Estimated by a model fitted to DFT

Within estimated r²SCAN+rVV10, Pm-3m LaMg(100) on P21/c SrNb2O6(011) (remark: this method failed a lab check: work of separation) is found to have a W_sep of 1.42 J m-2. a film of orthorhombic Hf3AlN(001) on foordite SnNb2O6(100) was studied in estimated r²SCAN+rVV10 (remark: this method failed a lab check: work of separation), where its W_sep equals 1.72 J m-2. Within estimated r²SCAN+rVV10, P63/mmc AlTi4N3(0001) on Pm-3m FeCo(110) is found to have a W_sep of 5.15 J m-2. Fm-3m CaS(100) on Fm-3m BaTe(100) was studied in estimated r²SCAN+rVV10, where its W_sep equals 0.39 J m-2.